Machine-learned estimates follow: all values approximate what the named method would give, and none is a calculation or measurement. Some random noise has been added.

Within ML-DFT-r2SCAN, the segregation energy per atom (most stable interface position minus a position inside the semiconductor) for an interstitial Hf atom at the interface of Si(001) with an overlayer of HfRh (remark: an idealized interface) comes to -3.39 eV.
Next is In on a host lattice site at an interface site in the ZrSi₂/Ge(001) stack (remark: an idealized interface), where ML-DFT-r2SCAN puts the dopant segregation energy at -1.2 eV.
Density functional theory with ML-DFT-r2SCAN puts the solute segregation energy (energy with the dopant at its preferred interface site less that with it in the semiconductor) for a single Zr interstitial at the interface of Bi (arsenic type) on Ge(001) (remark: an idealized interface) at about -0.8 eV.
ML-DFT-r2SCAN predicts the solute segregation energy (energy with the dopant at its preferred interface site less that with it in the semiconductor) for Te on a host lattice site at the interface of FeCo₂Si on Si(110) (remark: an idealized interface) to be -1.5 eV.
If ML-DFT-r2SCAN is used for the As-on-Si substitution at the junction of Ir₂Si and Si(111) (remark: an idealized interface), the resulting segregation energy per atom (most stable interface position minus a position inside the semiconductor) is -0.9 eV.
Using ML-DFT-r2SCAN, we find that the bulk-to-interface transfer energy (dopant energy at the best interface site minus that in the semiconductor) for the Al interstitial located at the SiGe(001)/a-ScTaO₄ boundary (remark: an idealized interface; a learned potential made the glass) is -4.7 eV.
ML-DFT-r2SCAN | Sn at a site normally held by Si at the Si(110) face beneath a layer of Re (remark: an idealized interface) | interface segregation energy (lowest-energy interface site minus semiconductor bulk site) | -0.3 eV
Based on ML-DFT-r2SCAN, the segregation energy per dopant atom for the Ti_i defect sitting between the Hf₄CuSi₄ film and the Si(001) surface (remark: an idealized interface) is estimated at -2.30 eV.
The ML-DFT-r2SCAN result for the dopant segregation energy (best interface site relative to the semiconductor interior, negative if the interface is preferred) of one Cr atom in an interstitial position at an interface site in the a-TaYO₄/Si(001) stack (remark: an idealized interface; a learned potential made the glass) is about 0.13 eV.
With ML-DFT-r2SCAN, the best-site segregation energy for interstitial Na at the interface of Ge(111) with an overlayer of ScGe (remark: an idealized interface) is -0.1 eV.
Question: For an extra B atom between lattice sites at the a-Zn₀.₇Zr₀.₃O₁.₃/Si(001) interface (remark: an idealized interface; a learned potential made the glass), what is the segregation energy in ML-DFT-r2SCAN? Answer: -2.5 eV.
The segregation energy (minimum dopant energy over interface sites minus its energy within the semiconductor) obtained with ML-DFT-r2SCAN for the S interstitial at the interface between TiPdGe and SiGe(001) (remark: an idealized interface) is about -3.2 eV.
Question: For the Zn-on-Si substitution at the junction of Y₂In (relaxed from COD 1539401) and Si(111) (remark: an idealized interface), what is the segregation energy per dopant atom in ML-DFT-r2SCAN? Answer: about -2.47 eV.
ML-DFT-r2SCAN | an interstitial N atom at the junction of Tm and SiGe(110) (remark: an idealized interface) | minimum segregation energy (interface minus semiconductor interior, at the most favourable site) | about -3.1 eV
With exchange and correlation described by ML-DFT-r2SCAN, the interfacial segregation energy (energy at the preferred interface site, taking the semiconductor interior as zero) for Be on a host lattice site placed at the a-Hf₀.₇Ga₀.₃O₁.₈₅-on-SiGe₃(001) interface (remark: an idealized interface; a learned potential made the glass) is about 0.0 eV.
As for a single Mn interstitial at the junction of Rh₂Ge and Si(001) (remark: an idealized interface), the dopant segregation energy (best interface site relative to the semiconductor interior, negative if the interface is preferred) with ML-DFT-r2SCAN comes out at -2.43 eV.
Based on ML-DFT-r2SCAN, the segregation energy (minimum dopant energy over interface sites minus its energy within the semiconductor) for a substitutional S atom at the Os (hcp)/Si(110) interface (remark: an idealized interface) is estimated at -1.81 eV.
